- AuAlTe<sub>2</sub> (space group #72): ML-r2SCAN+rVV10 (remark: without LO-TO splitting) top optical phonon 357 cm⁻¹